Rough figures, taken from calculations and perturbed at random

{"formula": "monoclinic ZrO2", "case": "first-neighbour pair formed by C at a site normally held by O and H at an interstitial site", "xc": "approximate HSE06", "neutral binding energy [eV]": 3.56}
{"formula": "4H-SiC", "case": "C on Si's site next to Mg on Si's site", "xc": "approximate HSE06", "binding energy (positive if they attract) (C_Si(0) + Mg_Si(-2) → C_Si–Mg_Si(-2)) [eV]": 0.47}
{"formula": "baddeleyite-type HfO2", "case": "Sr on Hf's site next to interstitial Cu", "xc": "approximate HSE06", "binding energy associated with Sr_Hf(-2) + Cu_i(+2) → Sr_Hf–Cu_i(0) [eV]": 0.89}
{"formula": "wurtzite GaN", "case": "F_N substitution paired with F at a N site", "xc": "approximate HSE06", "transition level below conduction band (+2/0) [eV]": 0.21}
{"formula": "Al2O3", "sg": "C2/m", "case": "-3 state of La(Al) diffusing via V(Al), θ-phase", "xc": "approximate r2SCAN", "remark": "The r2SCAN search in the smaller supercell gave a path whose top lies 0.3 eV above this path's highest saddle in that same cell", "diffusion barrier (along [0 1 0]) [eV]": 2.85}
{"formula": "β-Ga2O3", "sg": "C2/m", "case": "Cl on O's site next to Mg on Ga's site", "xc": "approximate HSE06", "equilibrium binding energy at mid-gap [eV]": 0.81}